Estimated by a model fitted to DFT

[estimated HSE06] monoclinic hafnium(IV) oxide [P2₁/c], copper substitutional on hafnium paired with a beryllium interstitial defect (remark: shallow levels aren't counted): (+/0) level relative to the valence band maximum = 1.31 eV
[ML-HSE06] ordered Hf₀.₅Zr₀.₅O₂ [Pc], tantalum substitutional on hafnium paired with a zinc substitutional on hafnium, atomically ordered alloy: E_b for Ta_{Hf}⁺ + Zn_{Hf}²⁺ → (Ta_{Hf}–Zn_{Hf})³⁺ (energy released on pairing) = 0.07 eV
[estimated HSE06] hafnium(IV) silicate (HfSiO₄) [I4₁/amd], germanium substitutional on silicon paired with a manganese interstitial defect (remark: shallow levels aren't counted): (−/2−) level relative to the valence band maximum = 5.91 eV
[ML-HSE06] tetragonal strontium titanium trioxide [I4/mcm], titanium-on-strontium antisite paired with a nitrogen interstitial defect (remark: shallow levels aren't counted): (4+/3+) level relative to the valence band maximum = 1.29 eV
[ML-predicted HSE06] 4H-carborundum [P6₃mc], scandium substitutional on carbon paired with a copper interstitial defect: E_b for neutral pair from neutral constituents (energy released on pairing) = 2.38 eV
[surrogate HSE06] C [Fd-3m], Cl on C's site next to Ge on C's site: E_b for neutral pair from neutral constituents (energy released on pairing) = 0.55 eV
[estimated HSE06] zinc-blende gallium monophosphide, iodine substitutional on phosphorus paired with a nitrogen substitutional on phosphorus (remark: shallow levels aren't counted): (2+/0) level relative to the valence band maximum = 1.82 eV
[estimated HSE06] diamond cubic elemental silicon, carbon interstitial defect paired with a cobalt interstitial defect: E_b for Cᵢ⁻ + Coᵢ⁺ → (Cᵢ–Coᵢ)⁰ (energy released on pairing) = 1.48 eV
[ML-estimated HSE06] A-type lanthanum sesquioxide, germanium substitutional on lanthanum paired with an indium substitutional on lanthanum: E_b for E_F at midgap (energy released on pairing) = 0.32 eV
[ML-predicted r2SCAN] ZnTe [F-43m], S migration by the vacancy mechanism, zinc-blende, on Te's site, paired with a vacancy of Te, charge 0: migration barrier = 1.93 eV
[ML-predicted HSE06] α-quartz germanium(IV) oxide [P3₁21], calcium substitutional on germanium paired with a germanium vacancy defect: E_b for Ca_{Ge}⁰ + Vac_{Ge}⁰ → (Ca_{Ge}–Vac_{Ge})⁰ (energy released on pairing) = 3.5 eV
[ML-estimated HSE06] baddeleyite (zirconium(IV) oxide), barium substitutional on zirconium paired with a germanium substitutional on zirconium: E_b for Ba_{Zr}²⁻ + Ge_{Zr}⁰ → (Ba_{Zr}–Ge_{Zr})²⁻ (energy released on pairing) = 0.92 eV
[ML-predicted HSE06] hexagonal gallium mononitride, chlorine substitutional on nitrogen paired with a lithium substitutional on gallium: E_b for E_F at the CBM (energy released on pairing) = 2.63 eV
[ML-HSE06] α-quartz silicon(IV) oxide, arsenic substitutional on silicon paired with a carbon interstitial defect: E_b for As_{Si}⁰ + Cᵢ⁰ → (As_{Si}–Cᵢ)⁰ (energy released on pairing) = 2.51 eV
[ML-predicted HSE06] 2H-tungsten(IV) selenide, niobium substitutional on tungsten paired with a manganese interstitial defect: E_b for Nb_{W}⁻ + Mnᵢ²⁺ → (Nb_{W}–Mnᵢ)⁺ (energy released on pairing) = 0.96 eV
[estimated HSE06] zinc-blende Si₀.₅Ge₀.₅, silver substitutional on germanium paired with a phosphorus substitutional on silicon, atomically ordered alloy: E_b for E_F at the VBM (energy released on pairing) = 0.56 eV